crystal & space group & functional & hole mass [m_0] \\
\hline
tetragonal Bi₂Zn & P4₃2₁2 & ML-r2SCAN+rVV10 & 0.5 \\
cubic CdMgLiAs₄P & F4̄3m & ML-r²SCAN & 0.7 \\
monoclinic NbGaO₄ & P2₁/c & ML-r²SCAN & 2.1 \\
C12H11NO3S2 & P-1 & ML-r2SCAN+rVV10 & 7 \\
monoclinic Ta₃NaS₆O₂₆ & P2/c & ML-r²SCAN & 22 \\
ThBr2Cl2 & Pmmn & ML-r2SCAN+rVV10 & 1.7 \\
tetragonal ordered Hf₀.₅Zr₀.₅Ru₂Si & P4/mmm & ML-r²SCAN & 0.23 \\
triclinic TiIn₂BaF₈ & P1 & ML-r2SCAN+U & 1.8 \\